Crystal; Symmetry; Case; Method; Remark; Result
RuTe2 (110)/BiI3 (01-12) heterojunction; -; -; ML-r²SCAN+rVV10 with HSE06 band edges; -; valence band step from BiI3 to RuTe2 0.78 eV
amorphous Hf0.64Al0.28Zr0.08O0.744N0.744; -; -; ML-DFT-r2SCAN; a learned potential made the glass; ε(0) 21.2
monoclinic Cs6Ca3ZnAs2Cl14; P2_1; temperature: 300 K; ML-DFT-r2SCAN; -; lattice contribution to thermal conductivity in the isotopically pure limit 0.35 W/(m·K)
La0.5Y0.5Al0.25Sc0.75O3/PbSnxTi1−xO3 (x = 0.5) interface grown on La0.5Y0.5AlO3(001); -; -; an ML model of a dielectric-dependent hybrid + spin-orbit coupling; this method failed a lab check; valence band step from PbSn0.5Ti0.5O3 to La0.5Y0.5Al0.25Sc0.75O3 -0.93 eV
tetragonal cadmium gallium telluride; I-4; -; ML-DFT-r2SCAN; -; shear modulus μ 18.0 GPa
a-Al0.5Sr0.5O1.07N0.12/GaN gate stack; -; -; ML-r²SCAN with hybrid band edges; "a learned potential made the glass; this method failed a lab check"; conduction band step from GaN to Al0.5Sr0.5O1.07N0.12 1.73 eV
AlP/InxGa1−xP (x = 0.125) interface grown on AlAs0.4375P0.5625(001); -; -; ML-HSE06 + spin-orbit coupling; this method failed a lab check; conduction band step from AlP to In0.125Ga0.875P 0.54 eV
P63/mmc TiSe(10-10) on P-4m2 InGaSb2(100) [zincblende (110)]; -; -; ML-r²SCAN+rVV10; this method failed a lab check; work per unit area to separate the interface into two free surfaces 0.65 J/m²
NaMgAs (101)/Gd2BiO2 (101) interface; -; -; ML-r²SCAN+rVV10; this method failed a lab check; work per unit area to separate the interface into two free surfaces 1.01 J/m²
tetragonal SrMnIn5; P4/mmm; -; ML-DFT-r2SCAN; -; ħω_p 4.59 eV
monoclinic MgInF3; C2/m; -; ML-DFT-r2SCAN; -; effective mass (holes) 1.07 mₑ
orthorhombic Ag3TaS4; Pmn2_1; temperature: 300 K; ML-r²SCAN+rVV10; -; lattice contribution to thermal conductivity in the isotopically pure limit 0.36 W/(m·K)
YNi2 (110) on MgGeO3 (110); -; -; ML-r²SCAN+rVV10 with HSE06 band edges; this method failed a lab check; electron Schottky barrier 0.33 eV
(111) tetragonal NbNi2Si2 surface; I4/mmm; -; ML-DFT-r2SCAN; -; surface energy γ 2.10 J/m²
Be3GeAs2Te2; P-4m2; -; ML-HSEsol; without LO-TO splitting; top zone-centre optical mode 575 cm-1
AgBr (100)/SrCaSi (100) heterojunction; -; -; ML-r²SCAN+rVV10 with HSE06 band edges; -; valence band step from SrCaSi to AgBr -1.29 eV